# Properties predicted by machine learning

Compound; Method; Closest atomic contact across the interface [angstrom]
F-43m InSb(110)/Fm-3m ZrB12(100) interface; ML-r²SCAN+rVV10; 2.26
Fm-3m NaCl(110) on Fm-3m K2Te(110); ML-r²SCAN+rVV10; 3.02
F-43m BeTe(110)/P-4m2 AlGaAs2(100) [zincblende (110)] interface; ML-r²SCAN+rVV10; 2.26
F-43m ZnS(110)/Immm CsO(010) interface, fit 4; ML-r²SCAN+rVV10; 2.70
P63/mmc Os(10-10)/Fm-3m NaCl(100) interface; ML-r²SCAN+rVV10; 2.65
Pm-3m TmIn3(100)/Fm-3m Pd(100) interface, fit 3; ML-r²SCAN+rVV10; 2.60
R-3m Bi2Te3(0001)/P63mc ZnO(10-10) interface, fit 4; ML-r²SCAN+rVV10; 2.83
I4/mmm Cs2HgO2(101)/R3m InSe(0001) interface, fit 2; ML-r²SCAN+rVV10; 3.65
P63/mmc Ti(0001)/Pmn21 NbIrTe4(001) interface; ML-r²SCAN+rVV10; 2.65
R-3m NaTlO2(10-14)/P42/mnm MgF2(100) interface; ML-r²SCAN+rVV10; 2.06
Pmc21 InGaN2(100) [wurtzite (11-20)]/P4/mmm PdHg(101) interface, fit 3; ML-r²SCAN+rVV10; 2.14
Fm-3m ThSe(100)/P3121 GeO2(10-11) interface; ML-r²SCAN+rVV10; 2.20
Pmc21 ScAlN2(100) [wurtzite (11-20)]/P-31m InSiTe3(0001) interface; ML-r²SCAN+rVV10; 2.75
Fd-3m Si(110) on Fddd Sc2Te3(001); ML-r²SCAN+rVV10; 2.56
Pnma BaBr2(001)/P63/mmc MoTe2(0001) interface, fit 2; ML-r²SCAN+rVV10; 3.57
I4/mmm Ba2ZrO4(001)/P4/nmm CuMnAs(100) interface; ML-r²SCAN+rVV10; 1.94
P63/mmc Be(10-11) on P63/mmc MoSe2(0001); ML-r²SCAN+rVV10; 2.64
Fm-3m Pd(111)/Fm-3m Mg2Si(111) interface; ML-r²SCAN+rVV10; 2.37
P63/mmc Pt2B(0001)/Pmmn CuTe(001) interface; ML-r²SCAN+rVV10; 2.69
P21/c As2Se3(010)/Fm-3m HfB12(110) interface; ML-r²SCAN+rVV10; 2.06
P63/mmc Ti(0001)/R-3m PdCoO2(01-15) interface; ML-r²SCAN+rVV10; 1.92
P63/mcm Sc5Si3(10-10)/Immm RbO(011) interface; ML-r²SCAN+rVV10; 1.99
Fm-3m KF(100)/P-62m TaN(11-20) interface; ML-r²SCAN+rVV10; 2.70
I4/mmm Ba4As2O(001)/Pmc21 InGaN2(010) [wurtzite (10-10)] interface; ML-r²SCAN+rVV10; 2.52